ML estimates for known or invented materials (not first-principles results)

Compound	Symmetry	System	Theory	Remark	Result
IrPdP(331) slab	No. 216	-	ML-PBEsol	-	specific surface energy 1.41 J/m^2
CaBe2	No. 164	-	ML-r2SCAN, from the Fermi surface	-	mean plasma energy ħω_p 4.90 eV
Ga (010)/ML GaTe junction	-	-	ML-r2SCAN+rVV10	-	unrelaxed work of adhesion 0.41 J/m^2
LiNaUSiO6	P42/m	-	ML-HSE06	-	predicted bandgap 4.27 eV
barium monotelluride(111) slab	No. 225	from the bulk band edges	ML-HSE06	-	ionisation energy 3.81 eV
non-crystalline Si–Te–Se (20 at.% Si, 37 at.% Te and 43 at.% Se)	-	-	ML-r2SCAN+rVV10	a learned potential made the glass	tensile modulus 14.0 GPa
BaZnMnTe3	No. 156	-	ML-HSE06	-	predicted bandgap 1.72 eV
RaIF	No. 129	-	ML-r²SCAN	-	optical dielectric constant calculated with r2SCAN 3.40
Y11ThTa3TcO28	No. 1	-	ML-r²SCAN	-	average electron effective mass 18.7 mₑ
Ta5Se4(310) slab	No. 87	-	an ML model of the study of adsorption in HSE06 (starting from r2SCAN's structures)	-	HSE06 adsorption energy of CO -1.39 eV
non-crystalline Ge–Si–Te–Se (15 at.% Ge, 10 at.% Si, 51 at.% Te and 24 at.% Se)	-	-	ML-r2SCAN+D3	a learned potential made the glass	energy of formation -0.06 eV/atom
Sr3Ti2O7 (001) covered by BaWO4 (001)	-	-	ML-r2SCAN+rVV10	this method failed a lab check	separation work 0.87 J/m^2
non-crystalline P–C–H (69 at.% P, 27 at.% C and 4 at.% H, 2.975 g/cm3)	-	-	ML-r2SCAN+rVV10	a learned potential made the glass	formation energy E_f 0.24 eV/atom
ScSnBiS4	No. 14	-	ML-r2SCAN and r2SCAN+rVV10	-	εs 42.9
CeS3	No. 11	neutral S vacancy defect, S-rich conditions	ML-r2SCAN+rVV10	-	energy of formation 0.48 eV
Zr6Cu7Pt16	No. 225	single Cu ↔ Pt site swap, charge: 0	ML-r²SCAN	-	formation energy of a pair of neighbouring anti-site defects 0.21 eV
Ba2CeZn2H2ClO6	No. 12	at 300 kelvin	ML-r2SCAN+U	-	lattice thermal conductivity κ_pure of isotopically pure material 1.55 W/mK
Mg2ZnAs2	P42mc	-	ML-r²SCAN	-	hole effective mass 0.47 mₑ
beta-aluminium trifluoride	-	S replacing F	ML-r2SCAN with HSE06 band edges	further charges may be stable	acceptor ionization energy (0/-) 6.58 eV
NH4CsF2	No. 62	Ba replacing Cs	ML-HSE06	further charges may be stable	E(+/0) - E_VBM 7.68 eV
AlBS3	No. 9	-	ML-r²SCAN	-	shear modulus 36.0 GPa
LaPdO3	Pnma	neutral Pd vacancy, Pd-rich	ML-r2SCAN+rVV10	-	energy of formation 1.64 eV
RbMg2BiTe	No. 62	-	ML-r2SCAN+rVV10	-	average electron effective mass 0.161 mₑ
HoTaO4	C2/c	F on O's site, in the growth that favours it most	ML-r2SCAN with HSE06 band edges	further charges may be stable	defect formation energy E^f for a mid-gap Fermi level -0.57 eV
Ti3Zn2Sn3	No. 189	-	ML-r²SCAN	-	plasma frequency 2.46 eV
Ge0.40625Si0.59375–Ga0.375In0.625P heterointerface (substrate: InAs0.6875P0.3125(001))	-	-	ML-HSE06 + spin-orbit coupling	this method failed a lab check	valence band offset of the first layer with respect to the second layer 0.53 eV
EuHg7N16	No. 187	-	ML-HSE06	-	predicted bandgap 0.00 eV
BaSr2Mo18Se18	No. 65	-	ML-HSE06	-	predicted bandgap 0.00 eV
RhPb2 deposited on InGaAs2 (110)	-	-	ML-r2SCAN with HSE06 band edges	this method failed a lab check	Schottky barrier height for electrons 0.03 eV
LiAgZnSiO4	No. 3	-	ML-r²SCAN	-	optical dielectric constant calculated with r2SCAN 3.44
non-crystalline Ge–P–S (25 at.% Ge, 63 at.% P and 12 at.% S)	-	-	ML-r²SCAN	a learned potential made the glass	zero-frequency dielectric constant 12.9
Nb-terminated NbB2 (0001)/Co (0001) interface	-	-	ML-r2SCAN+rVV10	this method failed a lab check	ideal work of separation (W_sep) 5.20 J/m^2